These calculated values have been blurred a little, so none is exact.

The table lists the approximate r²SCAN+rVV10 with HSE06 band edges VBO (PtSeS relative to PtTe₂) for a vertical PtTe₂/PtSeS heterostructure of monolayers (remark: unreliable, as it has next to no gap; this method failed a lab check: barrier for holes) as about -1.74 eV.
In approximate r²SCAN+rVV10 with HSE06 band edges, the VBO (WSTe relative to MoSi₂N₄) associated with MoSi2N4 on WSTe (remark: this method failed a lab check: barrier for holes) is about 1.4 eV.
The value we adopt for the approximate r²SCAN+rVV10 with HSE06 band edges VBO (WTeS relative to BiOCl) of a vertical BiOCl/WTeS heterostructure of monolayers (remark: this method failed a lab check: barrier for holes) is 2.52 eV.
Note on a vertical HfNI/SnSe heterostructure of monolayers (remark: this method failed a lab check: barrier for holes): VBO (SnSe relative to HfNI) with approximate r²SCAN+rVV10 with HSE06 band edges is about 0.23 eV.
For reference, the approximate r²SCAN+rVV10 with HSE06 band edges VBO (PtSTe relative to GeH) for a vertical GeH/PtSTe heterostructure of monolayers (remark: this method failed a lab check: barrier for holes) is about -0.26 eV.
Based on approximate r²SCAN+rVV10 with HSE06 band edges, the VBO (WSi₂N₄ relative to PtSeTe) for a vertical PtSeTe/WSi₂N₄ heterostructure of monolayers (remark: this method failed a lab check: barrier for holes) is estimated at about -1.37 eV.
For a system consisting of a vertical LaOBr/Ca(OH)₂ heterostructure of monolayers (remark: this method failed a lab check: barrier for holes), the approximate r²SCAN+rVV10 with HSE06 band edges VBO (Ca(OH)₂ relative to LaOBr) is about 2.0 eV.
Turning to MoTeSe on MoSe2 (remark: this method failed a lab check: barrier for holes), the approximate r²SCAN+rVV10 with HSE06 band edges VBO (MoSe₂ relative to MoTeSe) amounts to 0.5 eV.
With the approximate r²SCAN+rVV10 with HSE06 band edges functional, the VBO (ZrNI relative to WSe₂) for WSe2 on ZrNI (remark: this method failed a lab check: barrier for holes) works out to -0.1 eV.
Checked the approximate r²SCAN+rVV10 with HSE06 band edges VBO (PbFI relative to MoSe₂) for a vertical MoSe₂/PbFI heterostructure of monolayers (remark: this method failed a lab check: barrier for holes) and got -1.17 eV.
For the VBO (WTeS relative to Mo₀.₇₅W₀.₂₅Te₂) for a vertical Mo₀.₇₅W₀.₂₅Te₂/WTeS heterostructure of monolayers (remark: this method failed a lab check: barrier for holes), the approximate r²SCAN+rVV10 with HSE06 band edges value is -1.16 eV.
The value we adopt for the approximate r²SCAN+rVV10 with HSE06 band edges VBO (PtSe₂ relative to MoSeS) of MoSeS on PtSe2 (remark: this method failed a lab check: barrier for holes) is about 0.36 eV.
For a system consisting of a vertical HfS₂/GeBi₂Te₄ heterostructure of monolayers (remark: this method failed a lab check: barrier for holes), the approximate r²SCAN+rVV10 with HSE06 band edges VBO (GeBi₂Te₄ relative to HfS₂) is 1.2 eV.
The approximate r²SCAN+rVV10 with HSE06 band edges result for the VBO (ZrNBr relative to Mo₀.₇₅W₀.₂₅Se₂) of Mo0.75W0.25Se2 on ZrNBr (remark: this method failed a lab check: barrier for holes) is about -1.83 eV.
Approximate r²SCAN+rVV10 with HSE06 band edges | a vertical PbI₂/GaSe heterostructure of monolayers (remark: this method failed a lab check: barrier for holes) | VBO (GaSe relative to PbI₂) | 0.42 eV
Going by approximate r²SCAN+rVV10 with HSE06 band edges, the VBO (Mo₀.₂₅W₀.₇₅Se₂ relative to WTeSe) for a vertical WTeSe/Mo₀.₂₅W₀.₇₅Se₂ heterostructure of monolayers (remark: this method failed a lab check: barrier for holes) should be about -0.15 eV.
The value we adopt for the approximate r²SCAN+rVV10 with HSE06 band edges VBO (HfSSe relative to PtS₂) of PtS2 on HfSSe (remark: this method failed a lab check: barrier for holes) is 0.82 eV.
For a vertical Mo₀.₅W₀.₅Te₂/PtTeS heterostructure of monolayers (remark: unreliable, as it has next to no gap; this method failed a lab check: barrier for holes), we find the approximate r²SCAN+rVV10 with HSE06 band edges VBO (PtTeS relative to Mo₀.₅W₀.₅Te₂) to be -1.49 eV.
